Estimates for ideal, clean interfaces

ML-r²SCAN+rVV10 gives a cubic MgRh2O4 (100)/monoclinic BiSe2 (100) stack an interface separation energy of 1.45 J/m².